# Surrogate-model predictions

We ran ML-r2SCAN+U and HSE06 on CuZn₃Al₃Ba₂Se₁₀ (space group Cm, #8) and found that its largest squared electromechanical coupling factor for thickness-shear vibration is 2 %. When GeAs₂S₆ (space group R3, #146) is calculated with ML-r2SCAN+rVV10 and r2SCAN, the largest squared electromechanical coupling factor for thickness-shear vibration is 1 %. When CdAu2GeS4 (space group Pna21) is calculated with ML-r2SCAN+rVV10 and r2SCAN, the largest squared electromechanical coupling factor for thickness-shear vibration is 3 %. When Mg5O4S (space group I213) is calculated with ML-r2SCAN+rVV10 and r2SCAN, the largest squared electromechanical coupling factor for thickness-shear vibration is 3 %. When BiLaRa₂O₆ (space group Pna2₁, #33) is calculated with ML-r²SCAN, the largest squared electromechanical coupling factor for thickness-shear vibration is 1 %. We ran ML-r2SCAN+U and HSE06 on Fe₅Ga₃BeMn₆S₁₈O₄ (space group P1, #1) and found that its largest squared electromechanical coupling factor for thickness-shear vibration is 2 %. When GaNb3(PO4)6 (space group R3) is calculated with ML-r²SCAN, the largest squared electromechanical coupling factor for thickness-shear vibration is 0 %. When SrMgF₄ (strontium magnesium tetrafluoride) (space group P2₁, #4) is calculated with ML-r²SCAN, the largest squared electromechanical coupling factor for thickness-shear vibration is 9 %. When ZnMgSi₂As₄ (space group I-4, #82) is calculated with ML-r2SCAN+rVV10 and r2SCAN, the largest squared electromechanical coupling factor for thickness-shear vibration is 0 %. When La4Ga4O4Se3S (space group P4mm) is calculated with ML-r²SCAN, the largest squared electromechanical coupling factor for thickness-shear vibration is 1 %. When B₃ScO₆ (space group Cmc2₁, #36) is calculated with ML-r2SCAN and HSE06, the largest squared electromechanical coupling factor for thickness-shear vibration is 4 %. We ran ML-r²SCAN on CrZnN₂ (space group Pna2₁, #33) and found that its largest squared electromechanical coupling factor for thickness-shear vibration is 2 %. We ran ML-r²SCAN on HfSrGe₂O₇ (space group C2, #5) and found that its largest squared electromechanical coupling factor for thickness-shear vibration is 8 %. When NiZnTe₂ (space group P-4m2, #115) is calculated with ML-r²SCAN, the largest squared electromechanical coupling factor for thickness-shear vibration is 1 %. We ran ML-r²SCAN on Mo₂BaSrO₈ (space group I-4m2, #119) and found that its largest squared electromechanical coupling factor for thickness-shear vibration is 0 %. We ran ML-r²SCAN on SbH₁₇C₁₁O₇ (space group Pmn2₁, #31) and found that its largest squared electromechanical coupling factor for thickness-shear vibration is 4 %. We ran ML-r²SCAN on Mg2Ga2PN5 (space group Pna21) and found that its largest squared electromechanical coupling factor for thickness-shear vibration is 7 %. When GdMnBi₂O₆ (space group P1, #1) is calculated with ML-r2SCAN+U and HSE06, the largest squared electromechanical coupling factor for thickness-shear vibration is 27 %. When TiCdAs₂ (space group Pna2₁, #33) is calculated with ML-r²SCAN, the largest squared electromechanical coupling factor for thickness-shear vibration is 1 %. When Al₅Sb₃Se₃ (space group Pmm2, #25) is calculated with ML-r²SCAN, the largest squared electromechanical coupling factor for thickness-shear vibration is 2 %. When Mg₄B₆O₁₂Se (space group P-4m2, #115) is calculated with ML-r²SCAN, the largest squared electromechanical coupling factor for thickness-shear vibration is 2 %. When BeCdSe₂ (space group Pmn2₁, #31) is calculated with ML-r²SCAN, the largest squared electromechanical coupling factor for thickness-shear vibration is 0 %. We ran ML-r2SCAN and HSE06 on PdCl₄ (palladium(IV) chloride) (space group Fdd2, #43) and found that its largest squared electromechanical coupling factor for thickness-shear vibration is 1 %. We ran ML-r2SCAN+rVV10 and r2SCAN on Zn₂HgOS₂ (space group Cmc2₁, #36) and found that its largest squared electromechanical coupling factor for thickness-shear vibration is 8 %. When ZrZnN₂ (space group Pna2₁, #33) is calculated with ML-r²SCAN, the largest squared electromechanical coupling factor for thickness-shear vibration is 7 %. When InZn₃AgS₅ (space group C222₁, #20) is calculated with ML-r2SCAN+rVV10 and r2SCAN, the largest squared electromechanical coupling factor for thickness-shear vibration is 2 %. When ZnCa₂As₂ (space group P3m1, #156) is calculated with ML-r²SCAN, the largest squared electromechanical coupling factor for thickness-shear vibration is 16 %. We ran ML-r²SCAN on Dy2W3O12 (space group Pba2) and found that its largest squared electromechanical coupling factor for thickness-shear vibration is 1 %. We ran ML-r2SCAN+rVV10 and r2SCAN on AlInZn₂S₅ (space group P3m1, #156) and found that its largest squared electromechanical coupling factor for thickness-shear vibration is 2 %. When PbNb₂Mn₂Lu₂Cs₂O₁₃ (space group R3, #146) is calculated with ML-r²SCAN, the largest squared electromechanical coupling factor for thickness-shear vibration is 3 %. When AgZn₇Sr₇Ba₈As₁₅ (space group P-4, #81) is calculated with ML-r2SCAN+rVV10 and r2SCAN, the largest squared electromechanical coupling factor for thickness-shear vibration is 1 %. When ZnSr₃O₄ (space group P-43m, #215) is calculated with ML-r²SCAN, the largest squared electromechanical coupling factor for thickness-shear vibration is 28 %.